Crystal; Method; Remark; n-SBH [eV]
monolayer BiOCl on a WSi2 (110) electrode; ML-r2SCAN+rVV10 with HSE06 band edges; this method failed a lab check; -0.4
monolayer SnSe on Nb(110); ML-r2SCAN+rVV10 with HSE06 band edges; this method failed a lab check; 0.7
monolayer h-BN on a Fe (100) electrode; ML-r2SCAN+rVV10 with HSE06 band edges; this method failed a lab check; 1.8
monolayer PtTe2 on a PtTe electrode; ML-r2SCAN+rVV10 with HSE06 band edges; this method failed a lab check; 0.8